{"formula": "LiGeB6", "sg": "Cmce, orthorhombic", "xc": "ML-DFT-r2SCAN", "orientation-averaged linear expansion coefficient α(300 K) [ppm/K]": 6.3}
{"formula": "SrCa2O3", "sg": "F-43m, cubic", "xc": "ML-r2SCAN, quasi-harmonic to first order", "direction-averaged linear expansion coefficient αL(300 K) computed with the r2SCAN functional [ppm/K]": 8.4}
{"formula": "ZnPa", "sg": "P4/nmm, tetragonal", "xc": "ML-r2SCAN, quasi-harmonic to first order", "direction-averaged linear expansion coefficient αL(300 K) computed with the r2SCAN functional [ppm/K]": 11.3}
{"formula": "LiCu3Si", "sg": "Cmcm", "xc": "ML-r2SCAN, quasi-harmonic to first order", "direction-averaged linear expansion coefficient αL(300 K) computed with the r2SCAN functional [ppm/K]": 19.6}
{"formula": "Na2V2SeSO8F4", "sg": "P21", "xc": "ML-r2SCAN, quasi-harmonic to first order", "direction-averaged linear expansion coefficient αL(300 K) computed with the r2SCAN functional [ppm/K]": 24.0}
{"formula": "Zr5Te4", "sg": "I4/m, tetragonal", "xc": "ML-DFT-r2SCAN", "orientation-averaged linear expansion coefficient α(300 K) [ppm/K]": 10.9}
{"formula": "Ac4AsSe3", "sg": "Pm-3m, cubic", "xc": "ML-r2SCAN, quasi-harmonic to first order", "direction-averaged linear expansion coefficient αL(300 K) computed with the r2SCAN functional [ppm/K]": 10.7}
{"formula": "BaGaPaO5", "sg": "C2/c, monoclinic", "xc": "ML-r2SCAN, quasi-harmonic to first order", "direction-averaged linear expansion coefficient αL(300 K) computed with the r2SCAN functional [ppm/K]": 5.5}
{"formula": "Ni3Pt", "sg": "I4/mmm, tetragonal", "xc": "ML-DFT-r2SCAN", "orientation-averaged linear expansion coefficient α(300 K) [ppm/K]": 11.3}
{"formula": "Mo4RhB4", "sg": "P-4m2", "xc": "ML-DFT-r2SCAN", "orientation-averaged linear expansion coefficient α(300 K) [ppm/K]": 6.0}
{"formula": "Hf3GeO8", "sg": "P63mc", "xc": "ML-r2SCAN, quasi-harmonic to first order", "direction-averaged linear expansion coefficient αL(300 K) computed with the r2SCAN functional [ppm/K]": 5.9}
{"formula": "Ru2MnGa", "sg": "Fm-3m, cubic", "xc": "ML-DFT-r2SCAN", "orientation-averaged linear expansion coefficient α(300 K) [ppm/K]": 8.3}
{"formula": "YBO3", "sg": "Pbca", "xc": "ML-r2SCAN+rVV10, quasi-harmonic to first order", "direction-averaged linear expansion coefficient αL(300 K) computed with the r2SCAN functional [ppm/K]": 7.0}
{"formula": "Ca2Ge11Ru3Pb", "sg": "Cccm, orthorhombic", "xc": "ML-DFT-r2SCAN", "orientation-averaged linear expansion coefficient α(300 K) [ppm/K]": 12.0}
{"formula": "Cs2OSeCl4", "sg": "Cmcm, orthorhombic", "xc": "ML-DFT-r2SCAN", "orientation-averaged linear expansion coefficient α(300 K) [ppm/K]": 35.0}
{"formula": "Zr5Ti3NbB3C6", "sg": "Pmm2, orthorhombic", "xc": "ML-DFT-r2SCAN", "orientation-averaged linear expansion coefficient α(300 K) [ppm/K]": 5.6}